# Properties predicted by machine learning for real and hypothetical materials

## hexagonal close-packed Os (10$\bar{1}$0) grown on tetragonal AgIn$_5$Se$_8$ (001)
ML-r2SCAN+rVV10 results
remark: this method failed a lab check
W$_{sep}$: 2.09 J/m^2

## Fm-3m LaSb(100) on I4/mmm Bi2O2Te(101), fit 3
ML-r2SCAN+rVV10 results
remark: this method failed a lab check
W$_{sep}$: 0.79 J/m^2

## bcc Cr (100) grown on tetragonal La$_2$O$_2$Te (103)
ML-r2SCAN+rVV10 results
remark: this method failed a lab check
W$_{sep}$: 1.30 J/m^2

## orthorhombic Ta$_5$B$_6$ (010) grown on IrAl$_4$ (10$\bar{1}$1) [P3$_1$21]
ML-r2SCAN+rVV10 results
remark: this method failed a lab check
W$_{sep}$: 3.83 J/m^2

## tetragonal TiAl (110) grown on cubic Si (110), lattice match 2
ML-r2SCAN+rVV10 results
remark: this method failed a lab check
W$_{sep}$: 2.74 J/m^2

## Pnma NiSi(111) on R-3m KNdTe2(10-11)
ML-r2SCAN+rVV10 results
remark: this method failed a lab check
W$_{sep}$: 1.01 J/m^2

## hexagonal AuSn (0001) grown on orthorhombic CrB (010)
ML-r2SCAN+rVV10 results
remark: this method failed a lab check
W$_{sep}$: 3.11 J/m^2

## Ia-3 Sc2O3(100) on F-43m CdSe(110)
ML-r2SCAN+rVV10 results
remark: this method failed a lab check
W$_{sep}$: 0.86 J/m^2